Task: estimate the ML-r²SCAN+rVV10 result for a (211)-oriented surface of NaZnPSe4 [#82].
Answer: ionization potential 5.7 eV

Q: What does ML-r²SCAN+rVV10 give for a (011)-oriented surface of BaGa2Se4 [#66]?
A: The ionization potential is 6.2 eV.

Q: What does ML-r²SCAN+rVV10 give for a (010)-oriented surface of Hg2Te3S [#7]?
A: The ionization potential is 5.1 eV.

Task: estimate the ML-r2SCAN result for the (105) surface of BiPaO4 [I41/amd].
Answer: ionization potential 6.2 eV

Q: What does ML-r²SCAN+rVV10 give for a (311)-oriented surface of strontium dicarbide (SrC2) [#64]?
A: The ionization potential is 4.6 eV.

Task: estimate the ML-r2SCAN result for the (100) surface of SrMgF4 [P21].
Answer: ionization potential 8.4 eV

Task: estimate the ML-r2SCAN result for a (102)-oriented surface of ScIn23Al8P32 [#111].
Answer: ionization potential 5.5 eV

Task: estimate the ML-r2SCAN result for a (11-20)-oriented surface of CaTi(SO4)3 [#161].
Answer: ionization potential 8.5 eV

Q: What does ML-r2SCAN give for a (010)-oriented surface of TiPbF6 [#9]?
A: The ionization potential is 9.1 eV.

Task: estimate the ML-r2SCAN result for a (010)-oriented surface of RuSeS [#43].
Answer: ionization potential 5.0 eV

Q: What does ML-r2SCAN give for a (110)-oriented surface of Ca10InGa3O16 [#10]?
A: The ionization potential is 4.7 eV.

Q: What does ML-r2SCAN give for a (120)-oriented surface of LaTaB2N2O4 [#33]?
A: The ionization potential is 5.6 eV.

Task: estimate the ML-r2SCAN result for the (100) surface of YCo4Au3O12 [Im-3].
Answer: ionization potential 5.4 eV

Q: What does ML-r2SCAN give for the (100) surface of ScV3O9 [P21/m]?
A: The ionization potential is 8.5 eV.

Task: estimate the ML-r2SCAN result for a (100)-oriented surface of YAg(SO4)2 [#11].
Answer: ionization potential 7.1 eV

Q: What does ML-r2SCAN give for a (101)-oriented surface of Mg3CrN4 [#121]?
A: The ionization potential is 4.1 eV.